Estimates, from a fitted model

Columns: ML-estimated second-order elastic constant C44 [GPa]; ML-estimated modulus of compression [GPa]
Fe6Sn6Te0.36Zr0.54: 54 105
Pb0.752Sn0.188Cu1.94Ag0.12: 33.6 91
NbIn2 (P6222): 51 99
MoNbTi: 47.6 179
V0.85Cr0.15: 41.7 165
CsLiWO4: 11.8 21.8
HoCo4Ga8: 62 125
CrPdNi: 118 177
Bi0.05S0.95: 7.8 12.2
NaLa(WS4)2: 15.6 37.0
Co0.87Ga0.13O: 72 183
Rb3IrAu3: 9.8 29.1
Al2.35Pt1.65 (Pm-3m): 90 171
Ti0.8Nb0.2: 28.2 109
Cr4AgSbO14: 16.3 43.1
YbVS4: 20.8 55